## Ag5Fe3(221) surface (Cmmm)
ML-r2SCAN meta-GGA results
E_vac − E_F: 4.4 eV

## Sn3ZnBa2(010) surface (Fmmm)
ML-r²SCAN+rVV10 results
E_vac − E_F: 1.9 eV

## V4Hf15CN13(110) surface (C2/m)
ML-r2SCAN meta-GGA results
E_vac − E_F: 3.2 eV

## Pd4RhNi4(101) surface (I4/mmm)
ML-r2SCAN meta-GGA results
E_vac − E_F: 4.6 eV